* Pm-3m K3OI(100)/P63/mmc Mg(0001) junction: ML-r2SCAN+rVV10 (remark: this method failed a lab check) interface separation energy 1.0 J/m²
* P63/m Nb3Se4(10-10)/P-4m2 HgCdTe2(001) [zincblende (100)] junction: ML-r2SCAN+rVV10 (remark: this method failed a lab check) interface separation energy 0.8 J/m²
* P63/mmc Co(10-10)/P63/mmc BN(0001) junction: ML-r2SCAN+rVV10 (remark: this method failed a lab check) interface separation energy 0.5 J/m²
* Fm-3m LiF(100)/P63/mmc BaAgSb(0001) junction, coincidence cell 2: ML-r2SCAN+rVV10 (remark: this method failed a lab check) interface separation energy 0.2 J/m²
* P63/mmc Ti2GaN(0001) on Fm-3m BaSe(100): ML-r2SCAN+rVV10 (remark: this method failed a lab check) interface separation energy 1.3 J/m²
* Pm-3m PbTiO3(100)/P-6m2 WC(10-11) junction, coincidence cell 4: ML-r2SCAN+rVV10 (remark: this method failed a lab check) interface separation energy 3.1 J/m²
* I41/amd ScPO4(100)/F-43m ZnSe(110) junction: ML-r2SCAN+rVV10 (remark: this method failed a lab check) interface separation energy 0.6 J/m²
* R-3c GaF3(10-14) on R3m BaTiO3(11-20): ML-r2SCAN+rVV10 (remark: this method failed a lab check) interface separation energy 2.0 J/m²
* R-3 CaPdF6(01-12) on I-42m Cu2CdSnS4(001): ML-r2SCAN+rVV10 (remark: this method failed a lab check) interface separation energy 0.5 J/m²
* Cmcm Fe3Al2Si4(010)/P42/m PdS(101) junction: ML-r2SCAN+rVV10 (remark: this method failed a lab check) interface separation energy 2.8 J/m²
* Immm K2PtS2(001)/Cmc21 Si2N2O(110) junction: ML-r2SCAN+rVV10 (remark: this method failed a lab check) interface separation energy 1.0 J/m²
* P63/mmc Zn(0001)/P63/mmc YSF(0001) junction: ML-r2SCAN+rVV10 (remark: this method failed a lab check) interface separation energy 0.4 J/m²